## KRhBrF6 (P312)
ML-DFT (r2SCAN) results
V/N: 19.2 Å³ per atom

## Ta3Ge14Pt8W14C23 (P-4m2)
ML-DFT (PBEsol) results
V/N: 12.4 Å³ per atom

## rhombohedral Mg6SbPN2 (No. 155)
ML-r²SCAN+rVV10 results
V/N: 16.3 Å³ per atom

## monoclinic Zr4SbAsTe2 (No. 10)
ML-DFT (r2SCAN) results
V/N: 24.2 Å³ per atom

## orthorhombic CaMgAs2 (No. 62)
ML-DFT (r2SCAN) results
V/N: 22.9 Å³ per atom

## Nb3Co3Sb (Fd-3m)
ML-DFT (r2SCAN) results
V/N: 15.1 Å³ per atom

## monoclinic Y10Zr2Cd3Sn5Ru2 (No. 8)
ML-DFT (r2SCAN) results
V/N: 25.6 Å³ per atom

## rhombohedral CuPb6Te8 (No. 148)
ML-r²SCAN+rVV10 results
V/N: 33.8 Å³ per atom